The (100) facet of NbZn3 (space group Pm-3m, cubic) was studied in ML-DFT-r2SCAN, where its work function equals 4.17 eV.